Q: What does ML-r²SCAN give for AcTe2 (P6/mmm)?
A: The plasma frequency is 4.8 eV.

Task: estimate the ML-r²SCAN result for Ge2TaAl (P4/mmm).
Answer: plasma frequency 6.5 eV

Task: estimate the ML-r²SCAN result for Sr2Y2CrNi4P5 (P-3m1, no. 164).
Answer: plasma frequency 2.7 eV

Q: What does ML-r²SCAN give for Cu3Sn4 (C2/m)?
A: The plasma frequency is 6.8 eV.

Q: What does ML-r²SCAN give for SrAgIn11 (C2/m)?
A: The plasma frequency is 5.6 eV.

Task: estimate the ML-r²SCAN result for Y2Rh3AlIn4 (P-4m2).
Answer: plasma frequency 4.4 eV

Task: estimate the ML-r²SCAN result for Ca4MgZr3 (R-3m, no. 166).
Answer: plasma frequency 2.0 eV

Q: What does ML-r²SCAN give for La8TaIn7RhAu7 (Cm, no. 8)?
A: The plasma frequency is 2.0 eV.

Task: estimate the ML-r²SCAN result for K2LiPt2O6 (C2/m, no. 12).
Answer: plasma frequency 0.8 eV

Task: estimate the ML-r²SCAN result for BaZn8Bi3 (P3m1, no. 156).
Answer: plasma frequency 3.9 eV

Task: estimate the ML-r²SCAN result for Cu2MnLi3S8 (R-3m, no. 166).
Answer: plasma frequency 2.5 eV

Task: estimate the ML-r²SCAN result for Pd4Cu5Zn (P-3m1, no. 164).
Answer: plasma frequency 5.9 eV

Task: estimate the ML-r²SCAN result for YMg8Ta6IrPt9 (P4/mmm, no. 123).
Answer: plasma frequency 4.2 eV

Task: estimate the ML-r²SCAN result for Y5Sn3 (P63/mcm, no. 193).
Answer: plasma frequency 1.6 eV

Task: estimate the ML-r2SCAN+rVV10 result for ordered Y3PS1.5Se0.5 (C2/m, no. 12).
Answer: plasma frequency 4.4 eV

Task: estimate the ML-r²SCAN result for TiV4Mo3 (P4/mmm, no. 123).
Answer: plasma frequency 5.9 eV

Q: What does ML-r²SCAN give for Al9CuSi2Pd6 (Pmma, no. 51)?
A: The plasma frequency is 5.2 eV.

Q: What does ML-r²SCAN give for Hf6ScGaC5 (P4mm, no. 99)?
A: The plasma frequency is 3.4 eV.

Q: What does ML-r²SCAN give for Mn21In3Ni14Pd2 (P63/mmc, no. 194)?
A: The plasma frequency is 2.6 eV.

Q: What does ML-r²SCAN give for Mg6Zr2Al (I-4m2, no. 119)?
A: The plasma frequency is 3.0 eV.

Q: What does ML-r2SCAN+rVV10 give for hafnium ditelluride (HfTe2) (P63mc, no. 186)?
A: The plasma frequency is 1.1 eV.

Task: estimate the ML-r²SCAN result for CaPdSn (P-62m, no. 189).
Answer: plasma frequency 4.0 eV

Q: What does ML-r²SCAN give for V3NiB5 (Cmcm)?
A: The plasma frequency is 3.2 eV.

Q: What does ML-r2SCAN+rVV10 give for Ca2AlPd3O10 (F-43m, no. 216)?
A: The plasma frequency is 0.8 eV.

Task: estimate the ML-r²SCAN result for ZrMo4 (I4/m).
Answer: plasma frequency 6.3 eV

Q: What does ML-r²SCAN give for Ru2Zn6Ga (C2/m, no. 12)?
A: The plasma frequency is 4.0 eV.

Q: What does ML-r²SCAN give for L21 PrAg2In?
A: The plasma frequency is 4.4 eV.

Task: estimate the ML-r2SCAN+rVV10 result for Sc3TiMnP5 (R3m).
Answer: plasma frequency 2.2 eV

Q: What does ML-r²SCAN give for ScGaIn (P-62m, no. 189)?
A: The plasma frequency is 3.1 eV.

Q: What does ML-r²SCAN give for Ti4In2Fe8GeN9 (P63/mmc, no. 194)?
A: The plasma frequency is 2.0 eV.

Q: What does ML-r²SCAN give for NiPd4Pt4 (P1)?
A: The plasma frequency is 4.6 eV.

Task: estimate the ML-r²SCAN result for Hf2NiPd (P63/mmc).
Answer: plasma frequency 3.5 eV